# Approximate values from a learned model for materials that may not exist (not calculations)

When Ag<sub>3</sub>Ir<sub>7</sub> (space group C2/m) is calculated with ML-r2SCAN, the Re ε<sub>r</sub> at 633 nm wavelength is -22. When Au<sub>2</sub>MgZn (space group I4/mmm) is calculated with ML-r2SCAN, the Re ε<sub>r</sub> at 633 nm wavelength is -23. We ran ML-r2SCAN on CaNi<sub>3</sub>PtSb<sub>3</sub> (space group Pmmm) and found that its Re ε<sub>r</sub> at 633 nm wavelength is -2. When Ni<sub>5</sub>PTi<sub>2</sub> (space group Pbam) is calculated with ML-r2SCAN, the Re ε<sub>r</sub> at 633 nm wavelength is 6.